Estimated by a model fitted to DFT

According to estimated r2SCAN+rVV10, I41/amd Mo2N(001) on I4/m CsAgO(110) (remark: this method failed a lab check: work of separation) has an ideal work of separation of 1.08 J/m2.